Formula & Space group & System & Method & Remark & Result \\
\hline
IrTh7O16 & Fm-3m & - & ML-r²SCAN & - & ε_∞ 4.98 \\
LaNa3Te3 & R-3 & - & ML-r2SCAN and r2SCAN+rVV10 & - & ε_∞ 5.18 \\
Sm2MgRuO6 & P2_1/c & neutral oxygen-site vacancy (V_{O}), O-rich & ML-r²SCAN & - & formation enthalpy 4.73 eV \\
amorphous Ta73Pb27 oxide & - & - & ML-r²SCAN & a learned potential made the glass & zero-frequency dielectric constant 20.5 \\
Sr4TiSb3O12 & Im-3m & - & ML-r²SCAN & - & modulus of rigidity 86 GPa \\
NiAu2O2 & R-3m & - & ML-r²SCAN & - & modulus of rigidity 37.5 GPa \\
Mg6Mn4Nb10V5O40 & P6_3mc & - & ML-r2SCAN+U & - & conduction-band effective mass 11.2 m_0 \\
a-Y0.36Ti0.35Hf0.29O1.82 & - & - & ML-r2SCAN+rVV10 & a learned potential made the glass & per-atom formation energy -3.67 eV atom⁻¹ \\
Pb3Sn on an a-Al2O3 substrate & - & - & ML-r²SCAN & a learned potential made the glass & rigid work of separation 0.27 J/m^2 \\
Nb5B6 & Cmmm & - & ML-r²SCAN & - & average linear thermal expansivity at T = 300 K 5.1 ×10⁻⁶ K⁻¹ \\
LiGaSi2(011) slab & Imm2 & - & ML-r²SCAN & - & valence band maximum below the vacuum level 3.86 eV \\
RbScTlV2ZnF12 & P-1 & - & ML-r2SCAN+U & - & conduction-band effective mass 9.7 m_0 \\